Machine-learning estimates for materials that may not exist (not simulated directly):

We ran ML-DFT (r2SCAN) on hexagonal Zr₃PdZnAgMg₃ (P6̄) and found that its fraction of incident sunlight absorbed by an opaque specimen is 37.1 %.
We ran ML-r2SCAN+rVV10 shifted to the HSE06 gap on C4H6N4Se (P21/c) and found that its direct absorption edge (α = 10 μm⁻¹) is 4.49 eV.
When monoclinic CaSc₄O₈ (Cc) is calculated with ML-PBEsol+U, the IR intensity of the most intense mode is 1647 km/mol.
When hexagonal ZrRe₂N₃ (P6̄m2) is calculated with ML-DFT (r2SCAN), the Young modulus is 444 GPa.
We ran ML-hybrid DFT (HSE06) on orthorhombic Ba₂Hf₁₁O₂₄ (Ima2) and found that its electronic polarizability volume is 57.1 Å³ per formula unit.
We ran ML-r2SCAN+rVV10 on tetragonal ZrInTe (P4/nmm) and found that its bare conduction-electron plasma energy E_p is 4.07 eV.
When tetragonal Sr₂CuGa₁₀ (I4/mmm) is calculated with ML-DFT (r2SCAN), the localized surface plasmon resonance quality factor −ε_1/ε_2 at 633 nm is 0.07.
We ran ML-r2SCAN+U on orthorhombic Sc₂Zn₂GeSb₂O₁₁ (Pnma) (at T = 300 K) and found that its 50% quantile of the κ_L-weighted phonon frequency distribution is 47.0 1/cm.
When carbon incorporated on the sulfur sublattice in orthorhombic BiCuPtS₃ (P2₁2₁2₁) is calculated with ML-r2SCAN with HSE06 band edges (remark: further charges may be stable), the E_CBM - E(1-/0) is 0.93 eV.
We ran ML-DFT (r2SCAN) on Rb2CrO4 (I41/a) and found that its sub-bandgap reflectance is 0.0611.
We ran ML-r2SCAN+rVV10 shifted to the HSE06 gap on orthorhombic CsTmZnTe₃ (Cmcm) and found that its refractive index n in the crystallographic c direction at λ = 589 nm is 2.85.
We ran ML-DFT (r2SCAN) on monoclinic Ca₂HfTaP₄ (P2/m) and found that its rms Fermi velocity ⟨v_F²⟩^(1/2) is 6.12 ×10⁵ m/s.